# Surrogate-model predictions (not first-principles results)

formula	space group	case	theory	defect formation energy E_form of a closely spaced antisite pair [eV]
orthorhombic BaCdO7Ta2	Immm, #71	(Ba_Cd + Cd_Ba) defect complex, charge: 0	ML-DFT-r2SCAN	1.92
cubic Si2TiZn	Fm-3m, #225	(Ti_Zn + Zn_Ti) defect complex, charge: 0	ML-DFT-r2SCAN	1.37
Zr9Al4Ni	P63/mmc	Al and Zr on each other's sites, charge: 0	ML-DFT-r2SCAN	1.09
RuPb3O8	Immm	Pb and Ru on each other's sites, charge: 0	ML-DFT-r2SCAN	0.50
hexagonal Al3InP4	P-6, #174	(Al_In + In_Al) defect complex, charge: 0	ML-DFT-r2SCAN	-0.14
tetragonal GeHf3O8	I-42m, #121	(Ge_Hf + Hf_Ge) defect complex, charge: 0	ML-DFT-r2SCAN	1.39
Ca2GdDy3O8	I41/a	Ca and Gd on each other's sites, charge: 0	ML-DFT-r2SCAN	0.42
monoclinic CuO6Ta2	C2/m, #12	(Cu_Ta + Ta_Cu) defect complex, charge: 0	ML-DFT-r2SCAN	2.14
orthorhombic BaO2Sn	Pmmn, #59	(Ba_Sn + Sn_Ba) defect complex, charge: 0	ML-DFT-r2SCAN	2.08
hexagonal C3Ni7	P63mc, #186	(C_Ni + Ni_C) defect complex, charge: 0	ML-DFT-r2SCAN	3.65
cubic Cu3Pd	Pm-3m, #221	(Pd_Cu + Cu_Pd) defect complex, charge: 0	ML-DFT-r2SCAN	0.45
Li2S	Fm-3m	Li and S on each other's sites, charge: 0	ML-DFT-r2SCAN	6.67
tetragonal LuO4V	I41/a, #88	interchange of one Lu atom and one V atom, charge: 0	ML-DFT-r2SCAN	4.74
Mn2CoAl2Ge	P4/mmm	Ge and Co on each other's sites, charge: 0	ML-DFT-r2SCAN	1.38
tetragonal Fe5Ge2P	I4/mcm, #140	(Ge_Fe + Fe_Ge) defect complex, charge: 0	ML-DFT-r2SCAN	1.81
tetragonal BiPbPd	I4mm, #107	(Bi_Pb + Pb_Bi) defect complex, charge: 0	ML-DFT-r2SCAN	0.10
L21 Co2HfSi	-	(Hf_Co + Co_Hf) defect complex, charge: 0	ML-DFT-r2SCAN	2.99
Zr5GaGe3	P63/mcm	Ga and Ge on each other's sites, charge: 0	ML-DFT-r2SCAN	0.67
cubic AsLa	Fm-3m, #225	(As_La + La_As) defect complex, charge: 0	ML-DFT-r2SCAN	8.90
tetragonal LaPt2Si2	I4/mmm, #139	(Pt_Si + Si_Pt) defect complex, charge: 0	ML-DFT-r2SCAN	1.54
rhombohedral Ge2Pd2Sr	R3m, #160	(Pd_Ge + Ge_Pd) defect complex, charge: 0	ML-DFT-r2SCAN	0.89
monoclinic BeGa4Mg4O22W6	P2/c, #13	(W_Be + Be_W) defect complex, charge: 0	ML-DFT-r2SCAN	2.23
monoclinic Mo2O15W3	Cc, #9	(Mo_W + W_Mo) defect complex, charge: 0	ML-DFT-r2SCAN	-0.02
trigonal Lu2O2S	P-3m1, #164	(O_S + S_O) defect complex, charge: 0	ML-DFT-r2SCAN	3.95